Estimated by a model fitted to DFT

We ran estimated HSE06 on a substitutional Nb impurity at the Si site adjacent to F at an interstitial site in 4H-carborundum (remark: shallow levels aren't counted) and found that its (0/-1) level relative to the valence band maximum is 2.23 eV. When a substitutional Si impurity at the Hf site adjacent to a substitutional W impurity at the Hf site in ferroelectric orthorhombic hafnium(IV) oxide is calculated with ML-HSE06 (remark: shallow levels aren't counted), the (+2/+1) level relative to the valence band maximum is 3.29 eV.